# Neural-network predictions for known or invented materials (not first-principles results)

ML-r2SCAN+rVV10 with HSE06 band edges run on Pb (001) deposited on rutile-type SiO₂ (100) finished: electron barrier = 1.7 eV
ML-r²SCAN run on MoNi14Si (P4/mmm) finished: shear modulus = 93 GPa
ML-HSE run on LuTaO4 (P2/c), Cl on O's site (remark: further charges may be stable) finished: transition level above valence band (+1/0) = 4.7 eV
ML-r²SCAN run on RuBeBi (F4̄3m) finished: predicted band gap = 0.0 eV
ML-r2SCAN with HSE06's shift run on glassy As₂₀S₄₇Te₃₃ (remark: a learned potential made the glass; this method failed a lab check) finished: predicted Tauc gap = 1.0 eV
ML-r²SCAN run on CaAu₅/AlN (0001) finished: interface energy = 1.2 J/m²
ML-r²SCAN run on Ga (P6₃/mmc), single indium impurity atom finished: heat of solution from its element = 0.5 eV
ML-r²SCAN run on Au₈Ge₂Bi (C2/m) finished: formation energy = 0.1 eV/atom
ML-r²SCAN run on Ba₅AlI₄ (I4/m) finished: formation energy = -1.3 eV/atom
ML-r²SCAN run on glassy Al₀.₆Si₀.₄O₀.₉₄N₀.₅₀₆ (remark: a learned potential made the glass) finished: static dielectric constant = 8
ML-r²SCAN run on glassy Si₀.₅₅Sc₀.₂₁Sr₀.₁₇Ti₀.₀₇O₁.₃₈₆N₀.₂₂₆ (remark: a learned potential made the glass) finished: formation energy = -2.9 eV/atom
ML-HSE run on (0001) Rb₂IrF₆ surface (P3̄m1), from the bulk band edges finished: ionization energy = 6.6 eV
an ML model of a dielectric-dependent hybrid + spin-orbit coupling run on Sr₀.₅Ca₀.₅HfO₃/LaSc₀.₅In₀.₅O₃ heterostructure, (001) orientation, at the in-plane lattice constant of KTaO₃ (remark: this method failed a lab check) finished: electron barrier from the first layer into the second = 0.6 eV
ML-r²SCAN run on (0001) TlAsSe₂ surface (R3̄m), from the bulk band edges finished: ionization energy = 3.7 eV
ML-r²SCAN run on amorphous Ga45Zn44Al11 oxide (remark: a learned potential made the glass) finished: static dielectric constant = 11
ML-r²SCAN run on Ta₄C₃ (C2/m) finished: bulk modulus = 283 GPa